Compound, Space group, System, Theory, Remark, Result
"Pnnm PtGe2(010) on I4/mmm Sr4P2O(001), fit 4", -, -, ML-r²SCAN+rVV10, this method failed a lab check, work of separation per unit area 1.23 J/m^2
Y3ZrNb4O4, "P4/nmm, tetragonal", -, ML-r²SCAN, -, E_form -2.09 eV/atom
Li2Pd3La2, "R3m, rhombohedral", (0001) facet, ML-RPBE, -, Ead of O using RPBE -2.14 eV
YMg(110)/Li2O(111) contact, -, -, ML-r²SCAN+rVV10 with HSE06 band edges, this method failed a lab check, n-type barrier height 3.10 eV
Ag2HfSe3, C2/m, -, ML-r²SCAN, -, ε_inf 9.2
glassy Ga12Ge16S72, -, -, an ML model of a learned potential, -, specific mass 2.56 g cm⁻³
SrB2C2, I4/mcm, "V on Sr's site, in the growth that favours it most", ML-r²SCAN with HSE06 band edges, further charges may be stable, formation energy with the Fermi level at midgap 3.60 eV
C10H10O4S2, "P-1, triclinic", -, ML-r²SCAN+rVV10, -, estimated band gap Eg 2.72 eV